Surrogate-model predictions

compound  theory  remark  interfacial work of separation [J/m2]
cubic LaRu2(110)/cubic ScB12(110) stack  ML-estimated r²SCAN+rVV10  -  5.1
orthorhombic IrSi(101)/tetragonal AuI(001) stack  ML-estimated r²SCAN+rVV10  this method failed a lab check: work of separation  0.4